Machine-learning estimates, not calculations

crystal  functional  ideal work of separation [J m-2]
tetragonal BaMoO4(001)/rhombohedral MnTiO3(10-14)  ML-predicted r²SCAN+rVV10  0.89
orthorhombic ZrSi(010)/tetragonal Ti2N(110)  ML-predicted r²SCAN+rVV10  3.25